Surrogate-model predictions

surrogate DFT-HSE06 gives S migration by the vacancy mechanism in SiC (F-43m) (3C, on Si's site, paired with a vacancy of Si, charge -1) a migration barrier of 4.4 eV.